Properties predicted by machine learning for real and hypothetical materials

When LaZn(100) on LiNbO2(0001) is calculated with ML-r2SCAN+rVV10 (remark: this method failed a lab check), the work of separation is 1.07 J/m².